Estimates, from a fitted model

For each compound: ML-estimated energy gap [eV]; ML-estimated bulk modulus [gigapascals]; ML-estimated highest zone-centre phonon frequency [cm⁻¹]; ML-estimated formation enthalpy per atom [eV/atom]; ML-estimated volume per atom [Å³]
K3Li3Se8Ta2 is 2.41, 15.3, 381, -1.22, 28
NaCs2Sb is 1.00, 14.1, 177, -0.53, 42
HgPrCsTe3 is 1.68, 20.4, 171, -1.13, 38
HSbS2O8 is 4.82, 22.8, 1942, -1.40, 13.1
In3Li5O7 is 4.10, 105, 609, -2.04, 10.4
Al3Sc4Ba2P5O21 is 5.71, 96, 1099, -3.30, 12.8
EuIr3.9Rh0.1In2Ge4 is 0.23, 143, 317, -0.55, 18.8
SnH5CI1.61Br1.39N2 (space group Amm2) is 1.79, 10.3, 2954, -0.33, 19.5
ErKI4 is 3.76, 12.1, 159, -1.60, 42
CdNa2Se6Sn2 is 2.12, 20.6, 266, -0.70, 29
Ag5PS3.4O0.6Cl2 is 2.58, 35.1, 716, -0.46, 21
AgYGeS4 is 2.61, 49.6, 411, -1.10, 22
InAsSb is 0.47, 41.8, 213, -0.12, 27
GaNd3S5O (space group Pnma) is 2.46, 84, 450, -2.27, 21
LiZnP0.99Ta0.01S4 is 3.23, 31.7, 556, -0.83, 21
PbNa3Cs4I6Br3 is 3.30, 11.3, 157, -1.53, 42
Na3.5Fe6Sn3.5S16 is 1.14, 39.3, 369, -0.73, 22
RbSe2O6 is 3.77, 24.0, 947, -1.02, 16.5
K2Ga3Sb0.1Cu0.9Se6 is 1.74, 29.6, 287, -0.94, 27
BeSiAs2 is 1.70, 87, 553, -0.29, 18.7
CH5N2AlBr3 is 4.00, 10.5, 3336, -0.66, 16.7
AgInZnS3 is 2.25, 60, 360, -0.68, 23
Rb2.75Cs0.25SmI6 is 3.44, 9.9, 144, -1.68, 49
Cr0.9Ru0.1Cl3 is 1.81, 19.2, 390, -1.34, 22